Machine-learning estimates, not calculations

[surrogate r2SCAN+rVV10] film of Ta(110) on LaPO4(010) (monazite structure) (remark: this method failed a lab check: a work of adhesion's change between two substrates): W_sep = 0.93 J/m²